Surrogate-model predictions

ML-predicted HSE06 predicts that B on Al's site next to N on O's site in theta-Al2O3 has a defect-pair binding energy for B_Al(0) + N_O(+1) → B_Al–N_O(+1) of 0.86 eV. ML-estimated HSE06 predicts that Lu on Hf's site next to Y on Hf's site in HfO2 (space group Pca21) (remark: shallow levels aren't counted) has a transition level below conduction band (+2/+1) of 5.69 eV. estimated HSE06 predicts that a nearest-neighbor pair of a N_i interstitial and an extra, interstitial Cu atom in silicon has a binding energy (positive if they attract) (Cu_i(+1) + N_i(0) → Cu_i–N_i(+1)) of 0.76 eV. ML-HSE06 gives the first-neighbour pair formed by a vacant N site and the Sr-on-Ga substitution in wurtzite GaN a binding energy with pair and constituents neutral of 4.13 eV. ML-predicted HSE06 gives ruthenium at a carbon site beside aluminum replacing a silicon atom in 4H-SiC a fixed-charge binding energy for Al_Si(-1) + Ru_C(+1) → Al_Si–Ru_C(0) of 1.02 eV. surrogate HSE06 predicts that Ge on Hf's site next to Ta on Zr's site in HfZrO4 (space group Pc) (an ordered alloy) has a binding energy, neutral complex from neutral partners of 0.56 eV. surrogate HSE06 predicts that Fe substituting for Ga paired with a Lu atom occupying a Ga site in beta-Ga2O3 (space group C2/m) (remark: shallow levels aren't counted) has a location of ε(0/-1) above the valence band edge of 3.73 eV.